ordered Cd0.5Mg0.5S [#122] by ML-r2SCAN -> hole polaron mass 1.62 m_e